Output of a DFT surrogate (not calculations):

Formula, Space group, Case, Method, Remark, Result
Bi2O2Se, Pnnm, "Se vacancy, in the growth that favours it most", ML-r2SCAN with HSE06 band edges, further charges may be stable, midgap formation energy -0.29 eV
Mg5Al3ZnCdBi3O16, C2/c, Al vacancy, "an ML model of the study of a defect (r2SCAN, against HSE06's band edges, with one trapped carrier's self-interaction removed)", further charges may be stable, defect formation enthalpy at mid-gap EF under the growth conditions most favourable to the defect 2.74 eV
Ca4P6O19, #2, "O-site S (SO), at the defect's most favorable μ limit", ML-r2SCAN with HSE06 band edges, further charges may be stable, midgap formation energy 0.77 eV
Ge8Se7S, #2, "Ge-site P (PGe), at the defect's most favorable μ limit", ML-r2SCAN+rVV10 with HSE06 band edges, further charges may be stable, midgap formation energy 1.29 eV
LiCuZnSnS4, #82, "Zn-on-S antisite defect (ZnS), at the defect's most favorable μ limit", ML-r2SCAN+rVV10 with HSE06 band edges, further charges may be stable, midgap formation energy 2.60 eV
MoO3, #14, "Mo-site Nb (NbMo), at the defect's most favorable μ limit", ML-r2SCAN with HSE06 band edges, further charges may be stable, midgap formation energy 1.99 eV
Y2MgSe4 spinel, -, "Se-site Br (BrSe), at the defect's most favorable μ limit", ML-r2SCAN+rVV10 with HSE06 band edges, further charges may be stable, midgap formation energy -0.52 eV
LaV3O9, #11, vanadium-site Zr (Zr_V), "an ML model of the study of a defect (r2SCAN, against HSE06's band edges)", further charges may be stable, defect formation enthalpy at mid-gap EF under the growth conditions most favourable to the defect 2.51 eV